Estimates, from a fitted model

For each compound: ML-estimated fundamental gap [eV]; ML-estimated melting point T_m [K]
Rb3Te4V | 1.26 910
Na2S3Si | 3.76 980
HgLiNaS2 | 2.16 950
CsZnSb0.9Al0.1Se3 | 1.83 940
KMo2O8Sm | 3.79 1400
Al0.12Sb1.88Os | 0.31 1500
Al2BaO7Sm2 | 5.35 2000
BaHgSe4Si | 2.71 1200
YZnPS0.25O0.75 | 2.00 1900
O5ReTb2 | 1.05 2200
I2La2Sn (R-3m) | 0.47 1300
MgCr1.4Rh0.6O4 | 2.28 2200
Cd0.3Hg0.7S | 1.23 1200
InRbTe3Zn (C2/c) | 1.77 970
K2CsAsS4 | 3.04 910
KMo2S8Sm | 1.80 1100
Cr0.5695Al0.1005Se2 | 0.87 970
V1.95Yb0.05O5 | 2.14 1000
Ba1.94Ca0.06V4Te3O18 (C2/c) | 2.65 1100
SrMgZn0.15Sn0.85Se4 | 2.03 1200
BiOSTl | 1.05 940
GeAs2H16C6I2 | 3.28 390
ClCs6InTe4 (P63mc) | 2.55 960
CuHg3(SF2)2 | 2.17 790
Ta2Pd0.98Pt0.02S6 | 0.79 1500
Cu3NbO3.41Se0.59 | 1.94 1400
Al0.64In0.13Au0.092Ga0.138N | 3.23 2000
Cs0.97Tl0.03Ag5Te3 | 0.65 1000
Cs0.6Rb1.4LiBiCl6 | 3.37 760
CuBi0.97Sc0.03SCl2 | 1.27 810
N7P4Rb | 4.74 1400
As8Cr4O28S | 3.10 1300